ML-r2SCAN with HSE06 band edges gives Yb₃Ge₅ on ZnS(001) (remark: this method failed a lab check) a Φ_Bn of 0.72 eV.
ML-r²SCAN predicts that In3 O7 P1 (R3m) has a valence-band hole effective mass of 4.3 mₑ.
ML-r2SCAN with HSE06 band edges gives CaSi on GaN(000-1) (remark: this method failed a lab check) a Φ_Bn of 1.20 eV.
ML-r²SCAN predicts that CoRu₃ in contact with a-HfO₂ (remark: a learned potential made the glass) has an unrelaxed interfacial separation energy per unit area of 1.99 J/m2.
ML-r²SCAN gives Bi2 Er1 I1 O4 (P4/mmm) an electronic dielectric constant of 5.95.
ML-r2SCAN+rVV10 gives gadolinium rhodium telluride (GdRhTe) (F-43m) (temperature: 300) an isotope-pure κ_ph at T = 300 K, averaged over directions (BTE, r2SCAN) of 6.0 W m⁻¹ K⁻¹.
ML-r2SCAN+U+rVV10 predicts that strontium iron rhodium oxide (Sr₃FeRhO₆) (R-3c) has an electron effective mass m* of 20.3 mₑ.
ML-r²SCAN predicts that K in W at 750 K has a free energy of grain boundary segregation of -2.70 eV.
ML-r²SCAN gives the (11-22) surface of NbAl2 (P63/mmc) an E_vac − E_F of 4.29 eV.
ML-r2SCAN+rVV10 gives amorphous Te-Se-Ga (21 at.% Se and 15 at.% Ga, balance Te) (remark: a learned potential made the glass) a density ρ of 5.38 g/cm³.
ML-r²SCAN gives Sc₄Mo₃Ir intermetallic (Pmmm) an estimated electronic band gap of 0.00 eV.
ML-r2SCAN+rVV10 with HSE06 band edges gives the point defect V_Y in potassium yttrium sulfide (KYS₂) (R-3m) (under the most favorable growth conditions for the defect) (remark: further charges may be stable) a midgap formation energy of 2.85 eV.
ML-r²SCAN predicts that Sc₇Zr intermetallic (Pmm2) has a ΔE_f of 0.04 eV per atom.
ML-r2SCAN+rVV10 with HSE06 band edges gives the point defect Zn_Mg in magnesium zinc beryllium telluride (MgZn₂Be₂Te₅) (Pna2₁) (remark: further charges may be stable) a trap level E_t − E_v (1+/0) of 0.01 eV.
ML-r2SCAN+rVV10 predicts that CoSi₂(110)/WSi₂N₄ monolayer has an unrelaxed separation energy per unit area of 0.35 J/m2.
ML-HSE predicts that Ge1 Mg2 S3 (Iba2) has an electronic dielectric constant of 7.07.
ML-r2SCAN+rVV10 gives the interface between Ag(001) and Si-terminated W₅Si₃(110) (remark: this method failed a lab check) a reversible work per unit area to separate the interface into two free surfaces of 2.04 J/m2.
ML-r²SCAN gives Hf4In3 (Pmma) a plasma frequency ω_p of 3.04 eV.
ML-r2SCAN+rVV10 predicts that beryllium zinc mercury selenide (BeZn₆HgSe₈) (Pmn2₁) has a bulk modulus B_0 of 66 GPa.
ML-GGA-PBEsol predicts that Sr₁₂MgCd₁₂In₃ intermetallic (C2/m) has a bulk modulus B_0 of 30.5 GPa.
ML-r2SCAN+rVV10 predicts that tetragonal ZnSnAs₂(110) on top of ScP(110) (F-43m) (remark: this method failed a lab check) has a work per unit area to separate the interface into two free surfaces of 1.39 J/m2.
ML-r2SCAN+rVV10 gives amorphous silicon aluminum bismuth oxide (Si₀.₅₉Al₀.₂₈Bi₀.₁₃O₁.₇₉₅) (remark: a learned potential made the glass) a modulus of elasticity in tension of 69 GPa.
ML-r2SCAN with hybrid band edges predicts that the Si/a-Ta₀.₉Sr₀.₁O₂.₃₅ interface (remark: a learned potential made the glass; this method failed a lab check) has a conduction band offset (insulator relative to the semiconductor) of 0.72 eV.
ML-r2SCAN+rVV10 predicts that the interface between Pt₃Sn(111) and Mo₂C(110) (remark: this method failed a lab check) has a reversible work per unit area to separate the interface into two free surfaces of 3.82 J/m2.
ML-HSE predicts that lead cobalt plutonium oxide (PbCoPuO₆) (P-31c) has an estimated electronic band gap of 2.09 eV.
ML-r2SCAN+rVV10 with HSE06 band edges predicts that cubic K(110) on cubic CdF₂(110), lattice match 2 (remark: this method failed a lab check) has a Φ_Bn of 0.00 eV.
ML-r2SCAN+rVV10 gives amorphous Hf₂₃Lu₁₄.₇O₅₁.₁N₁₁.₂ (remark: a learned potential made the glass) a modulus of elasticity in tension of 141 GPa.
ML-r2SCAN+rVV10 with HSE06 band edges gives orthorhombic CdP₂(100) with an orthorhombic LaYO₃(110) overlayer a band offset VBM(film) − VBM(substrate) of -1.96 eV.
ML-r²SCAN gives the (12-32) surface plane of Ti₇VSn₆ intermetallic (R-3) an E_vac − E_F of 4.21 eV.
ML-r2SCAN+rVV10 with HSE06 band edges predicts that orthorhombic FeP₂(101) with an orthorhombic Ba₂In₂O₅(100) overlayer has a band offset VBM(film) − VBM(substrate) of -0.35 eV.
ML-r2SCAN+rVV10 predicts that niobium aluminum carbide (NbAl₂C₃) (R3m) has an estimated electronic band gap of 0.00 eV.
ML-r²SCAN predicts that rubidium radium zinc fluoride (Rb₂RaZnF₆) (Fm-3m) has a bulk modulus B_0 of 54 GPa.